Ba$_{11}$Zn$_{6}$In$_{12}$Ir$_{2}$Pd$_{6}$ in C2/m was studied in ML-r²SCAN, where its reflectance (550 nm) equals 52.0 %.
Within ML-r²SCAN, Pt$_{5}$CuAl in P4/mmm is found to have a cohesive energy with spin-orbit coupling of 5.14 eV/atom.
K$_{8}$Al$_{2}$TeMoN$_{4}$O$_{7}$ in P-1 was studied in ML-r²SCAN, where its elastic constant (C11) equals 86 GPa.
ScMgAg in Pnma was studied in ML-r²SCAN (remark: probably metallic, and in good metals electrons carry most of the heat), where its minimum lattice thermal conductivity equals 0.659 W/(m K).
The neutral $\mathrm{V_{Sb}}$ defect in Au$_{2}$Sb in P2$_{1}$/m (Sb-rich) was studied in ML-r²SCAN, where its change of net moment equals 0.00 μB.
HgZn4Te5 in R3m was studied in ML-r2SCAN+rVV10, where its net magnetic moment equals 0.000 μB/atom.
The $\mathrm{Pt_{Ga}}$ defect in BiIn$_{2}$GaS$_{6}$ in P2$_{1}$/m was studied in ML-HSE06 (remark: further charges may be stable), where its transition level below conduction band (+1/0) equals 1.25 eV.
Within ML-r²SCAN, Ru2CrAs in Fm-3m is found to have a transverse sound speed of 3.10 km/s.